Estimates from a network trained on simulations for possibly hypothetical materials (not first-principles results).

Calculations on melt-quenched amorphous FeMnSiP (atomic ratio Fe:Mn:Si:P = 47:12:17:24) with ML-DFT-r2SCAN (remark: a learned potential made the glass) yield a density (d) of 6.24 g/cc.
Calculations on the β-Al0.25In0.25Ga1.5O3/β-Al1.5In0.25Ga0.25O3 heterojunction, strained to β-Al0.75In0.25GaO3 (−201) with an ML model of a dielectric-dependent hybrid + spin-orbit coupling (remark: this method failed a lab check) yield an E_v(β-Al0.25In0.25Ga1.5O3) - E_v(β-Al1.5In0.25Ga0.25O3) of 0.33 eV.
Calculations on Mn on Sc's site in Sc4C3 (space group I-43d) (in the growth that favours it most) with ML-r2SCAN with HSE06 band edges (remark: further charges may be stable) yield a ΔH_f (E_F = E_VBM + E_g/2) of 1.12 eV.
Calculations on Ge(111) covered by Er5Ga3 with ML-DFT-r2SCAN yield an areal energy density of the interface of -0.96 J m⁻².
With ML-RPBE, we obtain for the (110) surface of Fe2MnGe4 (space group I4/mmm) a ΔE_N (RPBE) of 0.32 eV.
Calculations on melt-quenched amorphous SiAsTeSe (atomic ratio Si:As:Te:Se = 7:30:43:20) with ML-r2SCAN+rVV10 (remark: a learned potential made the glass) yield a ΔE_form of 0.02 eV/atom.
With ML-r2SCAN+rVV10, we obtain for In5Se (111) (space group C2/m) a workfunction of 3.98 eV.
Calculations on O27Sc6SeSi6Te (110) (space group C2/m) with ML-r2SCAN+rVV10 yield an ionization potential of 7.06 eV.
Calculations on substitutional C on the P site in Ge2MgP4Zn (space group I-4) with ML-DFT-HSE06 (remark: further charges may be stable) yield a (0/-1) CTL above the VBM of 0.10 eV.
Calculations on InO (0001) (space group P63/mmc) (from the bulk band edges) with ML-r2SCAN+rVV10 yield an ionization potential of 5.82 eV.
Calculations on GaP(001) covered by YSe with ML-r2SCAN with HSE06 band edges (remark: this method failed a lab check) yield a Φ_Bn of 1.17 eV.
Calculations on a neutral Bi vacancy in Bi3Mn4O14Y (space group R32) (Bi-rich) with ML-r2SCAN+U yield a ΔE_f of 6.04 eV.